# Surrogate-model predictions for known or invented materials

* Mg(0001)/1L SnSe: ML-r2SCAN+rVV10 unrelaxed work of adhesion 0.66 J/m²
* VTe2/1L ZrS3: ML-r2SCAN+rVV10 unrelaxed work of adhesion 0.30 J/m²